Predictions of a model fitted to DFT for real and hypothetical materials

crystal & space group & case & theory & remark & result \\
\hline
HfW2 on GaN(000-1) & - & - & ML-r²SCAN with HSE06 band edges & this method failed a lab check & electron barrier height 0.52 eV \\
H-terminated diamond(110)–ScRh interface & - & - & ML-r²SCAN with HSE06 band edges & this method failed a lab check & electron barrier height 4.65 eV \\
Na₂Cd₁₁Hg₂O₁₃(010) surface & Amm2 & - & ML-DFT-r2SCAN & - & workfunction 4.34 eV \\
BiSi3Te6 & P-31m & - & ML-HSE06+D3 & - & estimated VBM–CBM gap 1.20 eV \\
Cu2BeGeTe4 & I-42m & Cu and Be on each other's sites, charge: 0 & ML-r²SCAN+rVV10 & - & formation energy of a pair of neighbouring anti-site defects 0.02 eV \\
amorphous SiO2/HfO2 with an oxide layer of 75% V and 25% C & - & - & ML-DFT-r2SCAN & a learned potential made the glass; this method failed a lab check; the HfO2 is largely crystalline & Vt shift -0.279 V \\
KBe₃O₂ & I4₁/acd & - & ML-r²SCAN+U & - & ΔEf -1.74 eV atom⁻¹ \\
Li2Ti2GeSe6 & Cc & - & ML-G0W0 with spin-orbit coupling & - & estimated VBM–CBM gap 0.99 eV \\
F-terminated diamond(111)–RhPb₂ interface & - & - & ML-r²SCAN with HSE06 band edges & this method failed a lab check & electron barrier height 0.72 eV \\
film of TaN(101̄1) [P6̄2m] on BiGaO₃(001), fit 2 & - & - & ML-r²SCAN+rVV10 & this method failed a lab check & ideal work of separation 2.01 J m-2 \\
MgPtO3 & C2/m & - & ML-DFT-r2SCAN & - & lattice contribution to the thermal conductivity at 300 K (directional average, single isotope per element, r2SCAN + BTE) 20.7 W/m-K \\
ZnGa64B5C2 & C2/c & - & ML-DFT-r2SCAN & without LO-TO splitting & top zone-centre optical mode 628 1/cm \\
CeNb₂C₃(001) surface & C2/m & - & an ML model of the study of adsorption in HSE06+D4 (starting from r²SCAN+rVV10's structures) & - & HSE06-D4 Ead of H -0.92 eV \\
ZrW₂(111) on top of Mg₃P₂(110) & - & - & ML-r²SCAN+rVV10 with HSE06 band edges & this method failed a lab check & electron barrier height 0.28 eV \\
TaN(101̄1) [P6̄m2] on top of SiGe(110) & - & - & ML-r²SCAN+rVV10 with HSE06 band edges & this method failed a lab check & electron barrier height 0.83 eV \\
KTlO₂ & R3̄m & N substitutional on O & ML-r²SCAN with HSE06 band edges & further charges may be stable & (0/+) charge transition level above the VBM 1.08 eV \\